Neural-network predictions for possibly hypothetical materials.

crystal; symmetry; theory; mean atomic volume [Å3/atom]
tetragonal Be₇LuSn₈Sb₁₆; I4̄; ML-r2SCAN; 29.6
monoclinic Ca₈Pd₂Au; C2/m; ML-r2SCAN; 31.7
orthorhombic Y₃C; P2₁2₁2; ML-r2SCAN; 25.7
trigonal YAl₄; P3̄m1; ML-r2SCAN; 19.4
LiAg2SbS4; C2/c; ML-r2SCAN+rVV10; 21.9
monoclinic C₁₁F₁₂Cl₄CuP₂; P2₁/c; ML-r2SCAN+rVV10; 14.5
tetragonal HfNGa; P4/mmm; ML-r2SCAN; 14.1
Tl3UCl6; P21/c; ML-r2SCAN+U; 33.7